Properties predicted by machine learning for materials that may not exist:

Mg2BeZnS4 in P1; ML-r²SCAN; effective mass of electrons 0.31 m₀
NaLiCdSe2 in C2/m, No. 12; ML-r2SCAN+rVV10; effective mass of electrons 0.214 m₀
C12H12DyNaO12 in C222_1, No. 20; ML-r2SCAN+rVV10; effective mass of electrons 3.2 m₀
ordered Mg0.2Zn0.8O in Amm2, No. 38; ML-r²SCAN; effective mass of electrons 0.254 m₀
KEuGdH6 in I4; ML-r²SCAN; effective mass of electrons 1.03 m₀
AgZrO3 in P-1, No. 2; ML-r²SCAN; effective mass of electrons 2.24 m₀
RbSr5Se2Br7 in P-1, No. 2; ML-r2SCAN+rVV10; effective mass of electrons 0.45 m₀
Ce2GeCl2 in P-3m1; ML-r2SCAN+rVV10; effective mass of electrons 0.57 m₀
Li4HfSe4 in I-42m, No. 121; ML-r²SCAN; effective mass of electrons 1.39 m₀
Bi3ScS6 in Cmc21; ML-HSE06 with spin-orbit coupling where it matters, over all directions; effective mass of electrons 0.66 m₀
ordered Hg0.4Zn0.6Te in C2, No. 5; ML-r2SCAN+rVV10; effective mass of electrons 0.077 m₀
BaIn2Se2 in R-3m, No. 166; ML-r²SCAN; effective mass of electrons 0.44 m₀
Np2SnF8 in C2/m; ML-r2SCAN+U; effective mass of electrons 15.9 m₀
C6H5ClN2O2 in Pna21; ML-r2SCAN+rVV10; effective mass of electrons 6.6 m₀
Ni2Ga2O5 in Cmcm, No. 63; ML-r2SCAN+U; effective mass of electrons 0.31 m₀
Ba5Bi2O9(O2) in C2, No. 5; ML-r²SCAN; effective mass of electrons 0.94 m₀
Ba2TiS4 in Pnma; ML-r2SCAN+rVV10; effective mass of electrons 1.29 m₀
K4AgClBi2 in C2/m, No. 12; ML-r2SCAN+rVV10; effective mass of electrons 0.35 m₀
Na3Fe(NH3)(CN)5·7H2O in P-1, No. 2; ML-r2SCAN+rVV10; effective mass of electrons 9.4 m₀
AgSc2O2(PO4) in I-4, No. 82; ML-r2SCAN+rVV10; effective mass of electrons 0.98 m₀
C15H11IO2S in P-1, No. 2; ML-r2SCAN+rVV10; effective mass of electrons 6.2 m₀
KRb3Tl2SnTe4 in P3; ML-r2SCAN+rVV10; effective mass of electrons 0.59 m₀
YLiO3 in R-3c, No. 167; ML-r²SCAN; effective mass of electrons 1.27 m₀
Zn3Cr2O9 in P21/m; ML-HSE06 with spin-orbit coupling where it matters, over all directions; effective mass of electrons 4.9 m₀
Li4GeH4F12 in I4/mmm, No. 139; ML-r2SCAN+rVV10; effective mass of electrons 0.89 m₀
GaVF6 in P-1, No. 2; ML-r2SCAN+U; effective mass of electrons 17.8 m₀
K2Ni2Ge6O15 in Cmc21; ML-r²SCAN; effective mass of electrons 0.42 m₀
GdCu18In9Y8O36 in Cmc2_1, No. 36; ML-r2SCAN, without spin-orbit coupling, over all directions; effective mass of electrons 0.56 m₀
C5Li5P5O5 in C2/c; ML-r2SCAN+rVV10; effective mass of electrons 0.99 m₀
Ba2SiAs2O9 in C222; ML-r²SCAN; effective mass of electrons 0.53 m₀
BaBe2As2 in P-3m1, No. 164; ML-r2SCAN+rVV10; effective mass of electrons 0.41 m₀
NaBa3BiO6 in R-3c, No. 167; ML-r²SCAN; effective mass of electrons 0.57 m₀